Estimates from a network trained on simulations for materials that may not exist (not simulated directly).

With ML-r2SCAN+rVV10, we obtain for C$_{10}$H$_{10}$Cl$_2$O$_2$ (space group P2$_1$) an electron effective mass for density of states calculations of 6.0 m_e.